| Crystal | Symmetry | Theory | Estimated band gap [eV] |
|---|---|---|---|
| Fe3NpPdRu2Ti4 | C2/m, monoclinic | ML-DFT-r2SCAN | 0.00 |
| strontium pyrotantalate (Sr2Ta2O7) | Fd-3m, cubic | ML-r²SCAN+rVV10 | 2.30 |